Output of a DFT surrogate for possibly hypothetical materials (not calculations)

Calculations on CdNd<sub>2</sub>O<sub>4</sub> (space group P4<sub>1</sub>22) with ML-r2SCAN+U yield a phonon free energy at 200 K of 33.4 meV per atom. Calculations on Rb<sub>18</sub>Ba<sub>2</sub>Bi<sub>12</sub>Au<sub>4</sub>O<sub>35</sub> (space group P-1) with ML-r2SCAN shifted to the HSE06 gap yield a photon energy at which the direct absorption coefficient reaches 10 μm⁻¹ of 3.92 eV. With ML-r2SCAN meta-GGA, we obtain for Mg6V27SbSe19 (space group P-3m1) an ε<sub>2</sub>^inter(0.75 eV) of 15.2. With ML-r2SCAN+rVV10, we obtain for K<sub>4</sub>Sc<sub>4</sub>Te<sub>2</sub>PbS<sub>13</sub> (space group C2/m) an E<sub>coh</sub> (SOC) of 4.20 eV/atom. With ML-r2SCAN meta-GGA, we obtain for TaIn<sub>5</sub>W<sub>2</sub> (space group I4/mmm) an E<sub>coh</sub> of 4.15 eV/atom. Calculations on Mn<sub>3</sub>Se<sub>2</sub>S<sub>4</sub> (space group P3m1) with ML-HSE06 hybrid DFT yield a max. atomic moment of 3.37 Bohr magnetons. Calculations on Ir<sub>2</sub>Ag (space group P-3m1) with ML-r2SCAN meta-GGA yield a max. atomic-sphere spin moment m<sub>s</sub> of 0.32 Bohr magnetons. With ML-r2SCAN+rVV10, we obtain for AgRhTe<sub>4</sub> (space group Cmcm) a cell volume per atom of 26.2 Å³ per atom. Calculations on Hf3CoAl2N (space group Fd-3m) with ML-r2SCAN meta-GGA yield a ν of 0.213. With ML-r2SCAN meta-GGA, we obtain for CaPtInGa (space group Cmc2<sub>1</sub>) an ε<sub>2</sub>^inter(1.5 eV) of 18.5. With ML-r2SCAN shifted to the HSE06 gap, we obtain for CsThF<sub>5</sub> (space group P2<sub>1</sub>/c) a refractive index in the long-wavelength limit of 1.540. With ML-r2SCAN meta-GGA, we obtain for Ba<sub>3</sub>CoOs<sub>2</sub>O<sub>9</sub> (space group P-3m1) a predicted direct band gap of 0.67 eV. Calculations on Sr2InSbO6 (space group R3) (at 300 K) with ML-r2SCAN meta-GGA yield a heat-capacity-weighted anharmonic linewidth (% of frequency) of 3.44. Calculations on Zn<sub>3</sub>Ru<sub>2</sub>Pt<sub>7</sub> (space group R-3m) with ML-r2SCAN meta-GGA yield a ν of 0.329. Calculations on Ag(111) on BeO(11−20) (wurtzite structure) with ML-r2SCAN+rVV10 (remark: this method failed a lab check) yield a work of adhesion W<sub>ad</sub> (at most 2γ_metal) of 0.52 J/m². Calculations on LaCuAgGa (space group F-43m) with ML-r2SCAN meta-GGA yield an ε<sub>2</sub>^inter(1.5 eV) of 33.2.